ML-r²SCAN+rVV10 with HSE06 band edges gives Cmce LaOS(111) on Pn-3m SiC2N4(100) a band offset VBM(LaOS) − VBM(SiC₂N₄) of 2.05 eV. ML-DFT (r2SCAN) gives amorphous Hf44Al23Si22Ti11 oxide (remark: a learned potential made the glass) a static dielectric constant ε_0 of 12.6. ML-DFT (r2SCAN) predicts that 4H-SiC(000-1) contacted by ScAs has an interface energy of 2.15 J m-2. ML-hybrid DFT (HSE06) predicts that Zr₇HfSr₈O₂₄ in P-1, #2 has a static k value of 39.1. ML-r²SCANh predicts that Li11CuZr4Ta4Te8O48 in P1 has an estimated E_gap of 1.71 eV. an ML model of a learned potential predicts that amorphous Al₀.₆₈Si₀.₂₄Ta₀.₀₈O₁.₄₁₁N₀.₁₉₂ has a mass density (ρ) of 3.35 g/cm3. ML-r²SCAN+rVV10 predicts that Sn₃Sc₃Ca₉RbTe₁₇ in P2₁/m, #11 has a shear modulus μ of 22.8 GPa. ML-hybrid DFT (HSE06) gives C on P's site in AgIn3P2Se2 in P-4m2 (remark: further charges may be stable) a transition level ε(0/-) measured from the VBM of 0.05 eV.